Estimates, from a fitted model

# ML-estimated melting point [kelvin]; ML-estimated formation enthalpy [eV/at.]; ML-estimated bulk modulus [gigapascals]
BaBiAl2.97Se0.03: 1194 -0.42 49
ZnH2: 417 0.04 23
Li2CdGeSe4: 1047 -0.86 41
RbTeCN (Pnma, No. 62): 525 -0.24 14
IrF4 (iridium fluoride): 594 -1.48 32
Ga2CuO4 (gallium copper oxide) (Fd-3m, No. 227): 1621 -1.84 180
CaHo2S4 (calcium holmium sulfide): 1932 -2.37 71
SeI4: 382 0.03 10
Te2AuCl4: 485 -0.45 17
intermetallic SrNb (Pm-3m, No. 221): 1288 0.22 34
In3B2 (indium boride): 894 0.15 80
PtF2 (platinum fluoride): 1049 -1.22 110
CdWSeO6: 1066 -1.58 60
Cs2BeCuBr2Cl4: 700 -1.65 14
DyLu: 1689 -0.09 45
PrErO3: 2410 -3.84 150
Sc2Cu: 1184 -0.23 74
CuIn2Se3F: 1064 -0.93 40
GdS0.9494Br0.0606O0.015: 2464 -2.29 100
Te2C: 469 0.83 9
AgHS (Fm-3m, No. 225): 629 -0.10 27
Cs2Ti6O13: 1731 -3.16 120
Ca8Co4Si7 (calcium cobalt silicide): 1468 -0.54 65
Cs2Ga2CCl12: 438 -1.42 9